VMoAs₄ (space group #160) by ML-r²SCAN -> phonon cutoff frequency 330 cm-1
PdCuSb2 (space group P4/nmm) by ML-r2SCAN+rVV10 -> phonon cutoff frequency 191 cm-1
Sr₄Cu₃SnO₉ (space group #223) by ML-r²SCAN -> phonon cutoff frequency 676 cm-1
RbNaSr₂Br₆ (space group #146) by ML-r2SCAN+rVV10 -> phonon cutoff frequency 191 cm-1
Bi2HgSe4 (space group C2/m) by ML-r2SCAN+rVV10 -> phonon cutoff frequency 216 cm-1
Ti₆Co₁₆Ca₇ (space group #225) by ML-r²SCAN -> phonon cutoff frequency 314 cm-1
K₂Zn₄Se₅S₂₄ (space group #14) by ML-r2SCAN+rVV10 -> phonon cutoff frequency 476 cm-1
EuFe₄Al₈ (space group #139) by ML-r²SCAN -> phonon cutoff frequency 389 cm-1